Machine-learning estimates, not calculations

| compound | space group | system | theory | result |
|---|---|---|---|---|
| bixbyite Sc2O3 | - | Fe interstitial beside N on the O site | ML-HSE06 | binding energy (positive if they attract) (N_O(+1) + Fe_i(+2) → N_O–Fe_i(+3)) 0.64 eV |
| monoclinic HfO2 | - | Ta occupying one Hf site immediately neighbouring Ti substituting for Hf | ML-estimated HSE06 | neutral-state association energy 1.16 eV |
| alpha-quartz SiO2 | - | interstitial Cu next to interstitial H | ML-HSE06 | equilibrium binding energy at mid-gap -0.15 eV |
| monoclinic ZrO2 | P21/c | Ta_Zr-N_i complex | estimated HSE06 | neutral binding energy 2.41 eV |
| zinc-blende InP | F-43m | complex of Sc occupying one In site and the S-on-P substitution at nearest-neighbour separation | estimated HSE06 | binding energy (positive if they attract) (S_P(+1) + Sc_In(0) → S_P–Sc_In(+1)) 0.1 eV |
| B3 AlAs | - | extra, interstitial F atom beside Hf replacing an Al atom | ML-HSE06 | reaction energy gain for Hf_Al(+1) + F_i(+1) → Hf_Al–F_i(+2) -0.02 eV |
| rutile SnO2 | - | Be on Sn's site next to S on O's site | ML-estimated HSE06 | E_B (neutral) 3.17 eV |
| bixbyite In2O3 | Ia-3 | nearest-neighbour pair of substitutional S on the O site and one Cu atom in an interstitial position | ML-estimated HSE06 | association energy for S_O(0) + Cu_i(+1) → S_O–Cu_i(+1) 0.41 eV |